## Ba2Cd2Se2TeS in P3m1
ML-r2SCAN+rVV10 results
predicted E_gap: 1.3 eV

## Ca3BiN (211) in Pm-3m
ML-DFT-r2SCAN results
surface energy: 1.0 J/m2

## Hf2VTe4 in C2/m
ML-r2SCAN+rVV10 results
formation energy from the elements: -0.8 eV/atom

## R-3m RbNdO2(0001) on Fm-3m MgS(100)
ML-r2SCAN+rVV10 with HSE06 band edges results
remark: 4f levels left out
valence-band edge of RbNdO2 above that of MgS: 3.0 eV